Learned estimates of DFT results (not first-principles results)

With ML-DFT (r2SCAN), we obtain for Sn2GaIn4 (space group No. 166) a N(EF) of 0.439 per eV per atom.
With ML-DFT (r2SCAN), we obtain for Fe3Ni4Mn (space group No. 166) a N(EF) of 0.649 per eV per atom.
With ML-DFT (r2SCAN), we obtain for ScTaAlRh (space group I4/m) a N(EF) of 0.496 per eV per atom.
Calculations on Ti4MnAl3 (space group P4/mmm) with ML-DFT (r2SCAN) yield a N(EF) of 0.651 per eV per atom.